Estimates for ideal, clean interfaces

ML-estimated r²SCAN+rVV10 gives Pm-3m YAg(110) on P4/nmm CaHI(001) (remark: this method failed a lab check: work of separation) a separation work of 0.35 J/m^2. ML-estimated r²SCAN+rVV10 predicts that a hexagonal YB₂(101̄0)/orthorhombic Si₂N₂O(010) stack (remark: this method failed a lab check: work of separation) has a separation work of 2.93 J/m^2. ML-estimated r²SCAN+rVV10 gives a monoclinic ScAl₃N₄(010) [wurtzite (11-20)]/orthorhombic OsP₂(010) stack a separation work of 2.17 J/m^2. ML-estimated r²SCAN+rVV10 gives a cubic TiRu(100)/trigonal CaIr₂P₂(101̄0) stack (remark: this method failed a lab check: work of separation) a separation work of 3.19 J/m^2. ML-estimated r²SCAN+rVV10 predicts that a cubic SrPd₂(100)/cubic perovskite KTaO₃(110) stack (remark: this method failed a lab check: work of separation) has a separation work of 1.26 J/m^2. ML-estimated r²SCAN+rVV10 predicts that Pmc21 AlInN2(010) [wurtzite (10-10)] on R3m InGaZnO4(11-20) has a separation work of 1.56 J/m^2. ML-estimated r²SCAN+rVV10 gives Fm-3m Th(110) on Pnma PtGe(001) a separation work of 3.53 J/m^2. ML-estimated r²SCAN+rVV10 gives an A15 Nb₃Te(110)/orthorhombic Gd₃NbO₇(100) stack (remark: this method failed a lab check: work of separation) a separation work of 2.65 J/m^2. ML-estimated r²SCAN+rVV10 predicts that a cubic V₃Ge(100)/D019 Ti₃Al(101̄0) stack has a separation work of 4.46 J/m^2. ML-estimated r²SCAN+rVV10 gives I41/a CaMoO4(001) on P4/nmm WO3(001) a separation work of 0.55 J/m^2. ML-estimated r²SCAN+rVV10 gives an orthorhombic Pd₃S(111)/monoclinic Ga₄GeO₈(201̄) stack (remark: this method failed a lab check: work of separation) a separation work of 0.93 J/m^2. ML-estimated r²SCAN+rVV10 predicts that Fm-3m Ar(111) on Pmn21 Cu2MgSiS4(010) has a separation work of 0.16 J/m^2. ML-estimated r²SCAN+rVV10 gives Pm-3m ZrRu(110) on P6/mmm ThIr5(0001) a separation work of 5.25 J/m^2. ML-estimated r²SCAN+rVV10 gives a tetragonal V₃B₂(100)/tetragonal YSi₂(103) stack a separation work of 3.45 J/m^2. ML-estimated r²SCAN+rVV10 predicts that a rhombohedral Bi(011̄2)/body-centered cubic Ta(100) stack has a separation work of 2.98 J/m^2. ML-estimated r²SCAN+rVV10 predicts that a rock-salt NbN(100)/rhombohedral La₂GeI₂(0001) stack (remark: this method failed a lab check: work of separation) has a separation work of 0.52 J/m^2.